Surrogate-model predictions

tetragonal ordered In0.5Ga0.5As (space group P-4m2), interstitial chromium (Cr_i) diffusion, ordered zinc-blende, q = +2; surrogate r2SCAN meta-GGA; migration barrier 0.6 eV